{"compound": "amorphous Ge59Sr41 oxynitride with 12% N", "method": "ML-r2SCAN+rVV10", "remark": "a learned potential made the glass", "modulus of elasticity in tension [GPa]": 64}
{"compound": "crystalline Mo3YN4 deposited on HfO2", "method": "ML-r2SCAN", "remark": "a learned potential made the glass; this method failed a lab check", "WF_eff [eV]": 3.67}
{"compound": "trigonal Ca3H2Ni2", "space_group": "P3m1", "method": "ML-r2SCANh", "ΔH_f [eV atom⁻¹]": -0.29}
{"compound": "cubic Bi2CaSe6Y7", "space_group": "Fm-3m", "method": "ML-r2SCAN+rVV10", "shear modulus [GPa]": 42.8}
{"compound": "Mg3GaN3", "space_group": "C2/m", "method": "ML-GW (G0W0 from r2SCAN)", "estimated energy band gap [eV]": 3.18}
{"compound": "rhombohedral AgScO2(0001) deposited on tetragonal Ta2B(001), lattice match 2", "method": "ML-r2SCAN+rVV10", "remark": "this method failed a lab check", "separation work [J/m^2]": 2.48}
{"compound": "triclinic Mg5Mn4Se10V", "space_group": "P1", "method": "ML-r2SCAN and HSE06", "static dielectric constant": 8.6}
{"compound": "orthorhombic CaSe3", "space_group": "Aea2", "method": "ML-r2SCAN+rVV10", "electron effective mass [m0]": 0.42}
{"compound": "triclinic I4W", "space_group": "P-1", "system": "at 300 K", "method": "ML-r2SCAN+U+rVV10", "monoisotopic lattice thermal conductivity [W/(m K)]": 0.87}
{"compound": "monoclinic HI6Sn4Te2Y(11-1) surface", "space_group": "P2_1/m", "method": "ML-r2SCAN+rVV10", "E_surf [J/m^2]": 0.20}
{"compound": "cobalt-hafnium-phosphorus metallic glass (82 at.% Co, 7 at.% Hf and 11 at.% P)", "method": "ML-r2SCAN", "remark": "a learned potential made the glass; the modulus is about 15% above a fully relaxed glass's", "modulus of elasticity in tension [GPa]": 157}
{"compound": "orthorhombic Co2Si(101) deposited on tetragonal BiOI(001)", "method": "ML-r2SCAN+rVV10", "remark": "this method failed a lab check", "separation work [J/m^2]": 0.67}
{"compound": "amorphous gallium-silicon-antimony-selenium (4 at.% Ga, 14 at.% Si, 69 at.% Sb and 13 at.% Se)", "method": "ML-HSE06", "remark": "a learned potential made the glass", "estimated energy gap excluding band tails [eV]": 1.31}
{"compound": "monoclinic GeO5SnSr", "space_group": "C2/c", "system": "oxygen self-interstitial (O_i)", "method": "ML-HSE06", "remark": "further charges may be stable", "(+/0) donor level above the valence band [eV]": 1.36}
{"compound": "amorphous Ta42Hf28Al19Zr11 oxide", "method": "ML-r2SCAN with HSE06's shift", "remark": "a learned potential made the glass; this method failed a lab check", "estimated Tauc gap energy E_T [eV]": 4.88}
{"compound": "orthorhombic CsHf3O12Sn4", "space_group": "Pnma", "method": "ML-r2SCAN", "shear modulus [GPa]": 37.2}